Sr3MnTe4 [P-43m, no. 215] by ML-r2SCAN shifted to the HSE06 gap → Abbe number Vd 9.9
FeZn(TeO3)2 [P21/c, no. 14] by ML-r2SCAN shifted to the HSE06 gap → Abbe number Vd 20.8
Ba3P6O6N8 [P-3, no. 147] by ML-r2SCAN shifted to the HSE06 gap → Abbe number Vd 53.8
PbYLiCl6 [R-3, no. 148] by ML-r2SCAN+rVV10 shifted to the HSE06 gap → Abbe number Vd 28.0
C13H11CdNO7 [P-1, no. 2] by ML-r2SCAN+rVV10 shifted to the HSE06 gap → Abbe number Vd 19.2
tripotassium sodium diselenate (K3Na(SeO4)2) [P-3m1, no. 164] by ML-r2SCAN shifted to the HSE06 gap → Abbe number Vd 58.3
C14H13CoNO7 [P-1, no. 2] by ML-r2SCAN+rVV10 shifted to the HSE06 gap → Abbe number Vd 19.2
Ge9H6IN [P21/c, no. 14] by ML-r2SCAN+rVV10 shifted to the HSE06 gap → Abbe number Vd 5.91
Rb2BaPbBr6 [R3] by ML-r2SCAN shifted to the HSE06 gap+SOC → Abbe number Vd 17.0
Sr3MoO6 [P21/c, no. 14] by ML-r2SCAN shifted to the HSE06 gap → Abbe number Vd 17.4
C16H16ClMnN2O3 [P21, no. 4] by ML-r2SCAN+rVV10 shifted to the HSE06 gap → Abbe number Vd 21.5
C14H16F2O2 [P-1, no. 2] by ML-r2SCAN+rVV10 shifted to the HSE06 gap → Abbe number Vd 25.8